cubic HfO2(110)/monoclinic Lu2WO6(101) | ML-r²SCAN+rVV10 with HSE06 band edges | valence band offset ΔEv (positive if lower in the substrate): 0.68 eV
trigonal SnS2(0001)/rhombohedral YOF(0001) | ML-r²SCAN+rVV10 with HSE06 band edges | valence band offset ΔEv (positive if lower in the substrate): -0.04 eV